{"formula": "LiSrGa2AlN4", "sg": "P42/m", "xc": "ML-r2SCAN+rVV10", "formation energy [eV per atom]": -1.0}
{"formula": "Si₃Sn₄", "sg": "I4/mmm, tetragonal", "xc": "ML-r2SCAN+rVV10", "modulus of rigidity [GPa]": 35}
{"formula": "BeAs2O6", "sg": "P42/mnm", "xc": "ML-DFT-r2SCAN", "ε_elec from r2SCAN": 4.1}
{"formula": "C₂₄H₄₀O₂(001) surface", "sg": "P1̄, triclinic", "xc": "ML-r2SCAN+rVV10", "ionization potential [eV]": 4.4}
{"formula": "BeWO₄", "sg": "Pmmm, orthorhombic", "xc": "ML-DFT-HSE06", "predicted band gap [eV]": 2.2}
{"formula": "InAl2Sb3", "sg": "Cc", "case": "V on In's site, in the growth that favours it most", "xc": "ML-r2SCAN+rVV10 with HSE06 band edges", "remark": "further charges may be stable", "ΔHf (EF = E_VBM + Eg/2) [eV]": 1.3}
{"formula": "CdMg/a-Al₂O₃ interface", "xc": "ML-DFT-r2SCAN", "remark": "a learned potential made the glass; this method failed a lab check", "effective work function [eV]": 3.4}
{"formula": "ScFeGe(001) surface", "sg": "Pnma, orthorhombic", "xc": "ML-DFT-r2SCAN", "surface energy [J m-2]": 1.9}
{"formula": "fcc Pd(111) contact on cubic MgTe₂(100)", "xc": "ML-r2SCAN+rVV10 with HSE06 band edges", "remark": "this method failed a lab check", "n-type SBH [eV]": 1.1}
{"formula": "Ba₂MnS₃F₂", "sg": "Pnma, orthorhombic", "xc": "ML-r2SCAN and HSE06", "ε(0)": 11}
{"formula": "CaZn₂WO₆", "sg": "R3, rhombohedral", "case": "at T = 300 K", "xc": "ML-DFT-r2SCAN", "phonon thermal conductivity of the isotopically pure crystal [W/m·K]": 2.0}
{"formula": "cubic V₃Ge(111) on zircon-type TaBO₄(110)", "xc": "ML-r2SCAN+rVV10", "remark": "this method failed a lab check", "work of interfacial separation [J m-2]": 2.4}
{"formula": "amorphous SiO₂/HfO₂ with a mixed-oxide dipole layer (75% Ho, 25% Be)", "xc": "ML-DFT-r2SCAN", "remark": "a learned potential made the glass; this method failed a lab check; the HfO2 is largely crystalline", "threshold voltage shift ΔVth [V]": -0.28}
{"formula": "R-3m Ti8C5(01-12) on P-43m Cu3NbSe4(100)", "xc": "ML-r2SCAN+rVV10", "remark": "this method failed a lab check", "work of interfacial separation [J m-2]": 1.7}
{"formula": "ReMnGe₂(210) surface", "sg": "Pmn2₁, orthorhombic", "xc": "ML-DFT-r2SCAN", "work function Φ [eV]": 4.6}
{"formula": "LuCo₂Si₂", "sg": "P4/nmm, tetragonal", "xc": "ML-DFT-r2SCAN", "bulk resistivity at room temperature [μΩ·cm]": 43}